These calculated values have been blurred a little, so none is exact.

With the approximate HSE06 hybrid DFT functional, the binding energy of the complex for neutral pair from neutral constituents (> 0 is attractive) for Mo on In's site next to Si on In's site in bixbyite In2O3 (Ia-3) works out to about 0.2 eV.
The (0/2-) defect level below the bottom of the conduction band for Ge on Si's site next to Ge on Si's site in β-Si3N4 (P63/m), according to approximate HSE06 hybrid DFT, is 0.52 eV.
Approximate r2SCAN meta-GGA | Al- or Ga-site Mn at the Al0.25Ga0.75As-on-GaAs(001) interface (1.56×10¹⁴ cm⁻²) | interface segregation energy with respect to a bulk-like site in GaAs | 0.0 eV
Note that the approximate r2SCAN meta-GGA highest saddle-point energy for solute jumps for vacancy-assisted diffusion of substitutional Zr on Ti sites in TiN is 4.2 eV.
